compound	space group	system	theory	remark	result
monolayer ZrNCl on Cd(0001)	-	-	ML-r²SCAN+rVV10	-	work of adhesion W_adh for rigid separation 0.36 J/m²
monoclinic Be2S5Zn3	C2/m	zinc self-interstitial	ML-HSE06	further charges may be stable	(+/0) donor level above the valence band 2.44 eV
amorphous phosphorus tantalum oxide (P0.88Ta0.12O2.5)	-	-	ML-r²SCAN+rVV10	a learned potential made the glass	density ρ 3.11 g/cm3
amorphous Co73B16Zr11	-	-	ML-r²SCAN	a learned potential made the glass	energy of formation -0.04 eV atom⁻¹
Y3Ni6Ge2	Im-3m	-	ML-r²SCAN, quasi-harmonic to first order	-	α_V/3 at 300 K (r2SCAN) 13.2 ×10⁻⁶ K⁻¹
Sc3In/Si(111) metal-semiconductor junction	-	-	ML-r²SCAN with HSE06 band edges	this method failed a lab check	n-type barrier height 0.20 eV
Y3AuSn3	C2/m	neutral Au vacancy, Au-rich	ML-r²SCAN	-	energy of formation 1.61 eV
Fm-3m Ni(110) on P-3m1 MgAl2C2(0001)	-	-	ML-r²SCAN+rVV10 with HSE06 band edges	this method failed a lab check	n-type barrier height 1.62 eV
tetragonal H31C21S4N9	P4mm	interstitial hydrogen diffusion, ion charge: 2, path: the easiest	ML-HSE06 on a learned potential's paths	-	E_m 0.58 eV
hexagonal MgB2(10-11)/cubic ZnSe(110) interface	-	-	ML-r²SCAN+rVV10 with HSE06 band edges	this method failed a lab check	n-type barrier height 0.66 eV
amorphous hafnium titanium zirconium oxide (Hf0.46Ti0.31Zr0.23O2)	-	-	ML-r²SCAN	a learned potential made the glass	static dielectric constant 22.8
tetragonal F4Li2Zn	P4_122	-	ML-r²SCAN	-	static dielectric constant ε_0 6.7